The numbers that follow are not calculations or measurements: all are machine-learned estimates of what the specified method would give. Some random noise has been added.

Applied to a defect pair in monolayer MoTe2 with one Ni atom adsorbed on the sheet next to H occupying one Mo site, ML-HSE06 gives the complex binding energy (sum of the two neutral formation energies minus that of the neutral pair) as 2.4 eV.
If ML-HSE06 is used for interstitial F adjacent to one Ge atom in place of a host B atom in BN (F-43m), the resulting neutral-pair binding energy is about 3.91 eV.
For the pair binding energy of the nearest-neighbour configuration of a single P atom replacing As and the Na interstitial in zinc-blende BAs (remark: all defects neutral), ML-HSE06 yields 0.6 eV.
ML-HSE06 predicts the neutral-state binding energy for a pair of adjacent defects in orthorhombic Si2N2O comprising one P atom in place of a host O atom and a single Al interstitial to be 5.1 eV.
Checked the ML-HSE06 pairing energy (isolated neutral defects minus neutral pair, positive if bound) for Ni at an interstitial site next to Mn at a site normally held by Al in zinc-blende AlAs and got 1.30 eV.
According to ML-HSE06, the pair binding energy (neutral charge states, negative if unbound) for a defect pair in GaAs (F-43m) with Zr on the Ga sublattice next to a single H atom replacing As equals 2.2 eV.
